Formula; Symmetry; Case; Theory; Remark; Result
ErPt₂/AlGaN₂(0001̄); -; -; ML-r2SCAN with HSE06 band edges; "this method failed a lab check; 4f levels left out"; Ec − EF at the interface 1.46 eV
Mg14TiCu; P-6m2; (11-22) surface; ML-r²SCAN; -; work function Φ 3.71 eV
Ni₄AuAl₃; No. 123; (112)-oriented surface; ML-RPBE; -; adsorption energy of atomic hydrogen at the GGA-RPBE level -0.42 eV
V3Au; Pm-3n; (221) surface; ML-r²SCAN; -; work function Φ 4.05 eV
Y₆Pd₂Sn; No. 71; -; ML-r²SCAN; -; E_f -0.63 eV per atom
AgInGeTe₄; No. 82; temperature: 300; ML-r2SCAN+rVV10; -; κL (avg., isotopically pure, 300 K, r2SCAN-BTE) 2.06 W m-1 K-1
CaTi₂O₅; No. 55; Ni atom occupying a Ca lattice site; ML-DD-RSH-CAM; further charges may be stable; acceptor ionization energy (-1/0) 4.45 eV
InAs₁₋ₓPₓ (x = 0.9375)–InP₁₋ₓSbₓ (x = 0.3125) heterointerface on a (001) In₀.₂₅Al₀.₇₅As substrate; -; -; ML-HSE06 + SOC; this method failed a lab check; valence-band edge of InAs₀.₀₆₂₅P₀.₉₃₇₅ above that of InP₀.₆₈₇₅Sb₀.₃₁₂₅ -0.76 eV
WCr4Ag5; P4/mmm; Cr and W on each other's sites, charge: 0; ML-r²SCAN; -; total energy change on exchanging the positions of two nearby atoms 0.29 eV
bilayer PdI₂O₆; -; -; ML-r2SCAN+rVV10; this method failed a lab check; work of separation W_sep 0.803 J/m^2
Ce(111)/ZnO(101̄0); -; -; ML-r2SCAN+rVV10 with HSE06 band edges; -; Ec − EF at the interface -0.33 eV
Y solute in Al at 450 K; -; -; ML-r²SCAN; -; free energy of grain boundary segregation -0.95 eV
LaMgTiN₃; No. 107; -; ML-r²SCAN; without LO-TO splitting; maximum zone-center phonon frequency (no LO-TO splitting) 766 cm-1
Ag₂BaGeS₄(100) deposited on WSe₂(0001); -; -; ML-r2SCAN+rVV10; this method failed a lab check; W_sep 0.23 J/m^2
Be₂ZnO₃; No. 36; -; ML-r²SCAN; -; estimated VBM–CBM gap 4.54 eV
bilayer GeTe; -; -; ML-r2SCAN+rVV10; this method failed a lab check; work of separation W_sep 0.343 J/m^2
FeGaSiN₃; No. 21; (101)-oriented surface; ML-r²SCAN; -; IP 4.42 eV
KNdS₂; No. 166; F atom occupying a S lattice site; ML-r2SCAN+rVV10 with HSE06 band edges; "further charges may be stable; 4f levels left out"; (0/+1) CTL above the VBM 3.06 eV
Tm₀.₉Nd₀.₁O₁.₅/GaN interface; -; -; ML-r2SCAN with hybrid band edges; "a learned potential made the glass; this method failed a lab check; 4f levels left out"; ΔEc (Tm₀.₉Nd₀.₁O₁.₅ minus GaN) 1.37 eV
Al₂O₃/La₃Mg interface, with 4.5 interfacial O atoms per nm²; -; -; ML-r²SCAN; a learned potential made the glass; unrelaxed work of adhesion 2.97 J/m^2
InAs/In0.0625Al0.5625Ga0.375As0.875P0.125 on GaAs(110); -; -; ML-HSE06 + SOC; this method failed a lab check; valence-band edge of InAs above that of In₀.₀₆₂₅Al₀.₅₆₂₅Ga₀.₃₇₅As₀.₈₇₅P₀.₁₂₅ 0.75 eV
Ba₂Sr₃Ca₃Pa₄N₁₂; No. 148; -; ML-r²SCAN; -; conduction-band effective mass 1.02 m₀
amorphous Ti44Nb43Zr13 oxide; -; -; ML-r2SCAN with HSE06's shift; "a learned potential made the glass; this method failed a lab check"; estimated band gap energy by the Tauc method 4.11 eV
InP–Zn₀.₄₃₇₅Cd₀.₀₆₂₅Mg₀.₅Se heterointerface on a (001) GaAs substrate; -; -; ML-HSE06 + SOC; this method failed a lab check; conduction-band edge of Zn₀.₄₃₇₅Cd₀.₀₆₂₅Mg₀.₅Se above that of InP 0.41 eV